Learned estimates of DFT results for known or invented materials.

ML-DFT (r2SCAN) gives C4La2Nb3Ru12Ta15 (space group C2/m) a bulk modulus B of 216 GPa.
ML-DFT (r2SCAN) predicts that amorphous Ti29Se71 (remark: a learned potential made the glass) has a static relative permittivity ε_r of 19.9.
ML-HSE06 with spin-orbit coupling where it matters, averaged at 300 K, over all directions gives SSc2Te2 (space group R-3m) a ⟨m_h*⟩ (HSE06) of 0.35 m₀.
ML-hybrid DFT (HSE06) gives a Pb-on-Tl substitution (Pb_Tl) in Ag2NaTe2Tl (space group P-3m1) (remark: further charges may be stable) a charge-state transition level (+1/0) referenced to the VBM of 0.96 eV.